Values estimated by a neural network for materials that may not exist (not calculations)

Formula; Symmetry; System; Theory; Remark; Result
Pd-Mg-Sn compound Pd3MgSn4; P-3m1; (10-13) slab; ML-DFT-r2SCAN; -; work function 4.29 eV
Ag(111) on Ta3N5(110) (pseudobrookite structure); -; -; ML-r²SCAN+rVV10; this method failed a lab check; W_sep 1.03 J/m2
Mg3InCoO6; R3m; at 300 K; ML-DFT-r2SCAN; -; isotopically pure lattice thermal conductivity 30.0 W m⁻¹ K⁻¹
Sc9MnGa3Rh7; Cm; -; ML-DFT-HSE06; -; estimated VBM–CBM gap 0.00 eV
C52Nb48 glass (2.252 g/cm3); -; -; ML-r²SCAN+rVV10; a learned potential made the glass; elastic modulus 214 GPa
LiTlMnBr4 (lithium thallium manganese bromide); I-4; -; ML-DFT-HSE06; -; estimated VBM–CBM gap 4.47 eV
CdW4P2O12; P1; -; ML-r²SCAN+U; -; shear modulus of elasticity 54 GPa
In0.6875Ga0.3125As0.875P0.125/In0.6875Ga0.3125P on GaAs(001); -; -; ML-HSE06+SOC; this method failed a lab check; valence band step from In0.6875Ga0.3125P to In0.6875Ga0.3125As0.875P0.125 0.58 eV
orthorhombic GeAsSe(001)/rhombohedral Al2O3(01-12); -; -; ML-r²SCAN+rVV10; this method failed a lab check; W_sep 0.43 J/m2
Ti3W3Ge2Si; P-62m; -; ML-DFT-r2SCAN; -; electron-phonon resistivity at 300 K 96 uOhm cm
BaTeO4 (barium tellurate); F-43m; (331) slab; ML-DFT-r2SCAN; -; valence band maximum below the vacuum level 6.24 eV
Li(NH3)2NH2; C2221; -; ML-r²SCAN+rVV10; -; hole effective mass mp* 5.7 mₑ
Hf2Ti4Ni2Pt; R-3m; -; ML-DFT-r2SCAN; -; mean linear CTE at 300 K 8.1 10⁻⁶/K
ZnSnP2 (zinc tin diphosphide); I-42d; P on the Zn site (P_Zn); ML-r²SCAN with HSE06 band edges; further charges may be stable; transition level ε(1+/0) measured from the VBM 1.09 eV
Mo3S4 on ZnO(000-1); -; -; ML-r²SCAN with HSE06 band edges; this method failed a lab check; ΦBn 0.96 eV
amorphous As8Se48Te44; -; -; ML-r²SCAN with HSE06's shift; "a learned potential made the glass; this method failed a lab check"; estimated Tauc optical gap 0.76 eV